Estimates for ideal, clean interfaces

estimated r²SCAN+rVV10 run on Fm-3m ScSb(100) on Fm-3m PbS(110) (remark: this method failed a lab check: work of separation) finished: work of interfacial separation = 0.84 J/m²
estimated r²SCAN+rVV10 run on Ru(0001)/CrO2(110) stack finished: work of interfacial separation = 1.92 J/m²
estimated r²SCAN+rVV10 run on Sb(01-15)/Au(111) stack finished: work of interfacial separation = 1.14 J/m²
estimated r²SCAN+rVV10 run on Pm-3m LaZn(100) on Pm-3m YbHg(100) finished: work of interfacial separation = 2.49 J/m²
estimated r²SCAN+rVV10 run on Pm-3m NiAl(110) on R-3m Sr2NI(0001) (remark: this method failed a lab check: work of separation) finished: work of interfacial separation = 0.22 J/m²
estimated r²SCAN+rVV10 run on R-3m Bi(0001) on Pnma SnS(100) (remark: this method failed a lab check: work of separation) finished: work of interfacial separation = 0.35 J/m²
estimated r²SCAN+rVV10 run on Ag(111)/TbVO4(110) stack (remark: this method failed a lab check: work of separation) finished: work of interfacial separation = 0.69 J/m²
estimated r²SCAN+rVV10 run on Nb3B2(100)/Ni5Ge3(100) stack finished: work of interfacial separation = 4.42 J/m²
estimated r²SCAN+rVV10 run on NbB2(10-11)/CuMnAs(001) stack finished: work of interfacial separation = 3.06 J/m²
estimated r²SCAN+rVV10 run on Ti5Si3(10-10)/YAg(100) stack finished: work of interfacial separation = 2.94 J/m²
estimated r²SCAN+rVV10 run on P3121 IrGe4(0001) on F-43m GaN(100) (remark: this method failed a lab check: work of separation) finished: work of interfacial separation = 3.21 J/m²
estimated r²SCAN+rVV10 run on Fm-3m Cu(111) on I4/mmm Th2N2Te(103) (remark: this method failed a lab check: work of separation) finished: work of interfacial separation = 1.58 J/m²
estimated r²SCAN+rVV10 run on Fm-3m Pt(111) on P-62m Pt2Ge(10-10) finished: work of interfacial separation = 3.4 J/m²
estimated r²SCAN+rVV10 run on NbFeSb(110)/InGaAs2(112) [zincblende (110)] stack finished: work of interfacial separation = 2.31 J/m²
estimated r²SCAN+rVV10 run on AlB2(10-12)/MgO(100) stack (remark: this method failed a lab check: work of separation) finished: work of interfacial separation = 1.2 J/m²
estimated r²SCAN+rVV10 run on interface between CuZn(110) and Ti-terminated Ti2GaC(0001) (211 MAX type) (remark: this method has passed no lab check, and failed one on pairs that react) finished: work of separation (WoS) = 3.96 J/m²
estimated r²SCAN+rVV10 run on Fm-3m Au(100) on P-3m1 TiTe2(0001) finished: work of interfacial separation = 0.97 J/m²
estimated r²SCAN+rVV10 run on HfS2(0001)/YI3(0001) stack finished: work of interfacial separation = 0.2 J/m²
estimated r²SCAN+rVV10 run on Nb5Se4(100)/CaZn2As2(0001) stack (remark: this method failed a lab check: work of separation) finished: work of interfacial separation = 0.39 J/m²
estimated r²SCAN+rVV10 run on Cu3Sn(001)/ThSe(100) stack finished: work of interfacial separation = 1.65 J/m²
estimated r²SCAN+rVV10 run on TaTe4(100)/NiS(10-11) stack finished: work of interfacial separation = 0.52 J/m²
estimated r²SCAN+rVV10 run on interface between Cu(111) and CaCO3(10−14) (calcite type) (remark: this method failed a lab check: a work of adhesion's change between two substrates) finished: work of separation (WoS) = 0.63 J/m²
estimated r²SCAN+rVV10 run on Mo2C(111)/LaZn5(11-21) stack finished: work of interfacial separation = 3.36 J/m²
estimated r²SCAN+rVV10 run on Ag(001) on Mo2B(101) (CuAl2 structure) (remark: this method has passed no lab check, and failed one on pairs that react) finished: work of separation (WoS) = 2.81 J/m²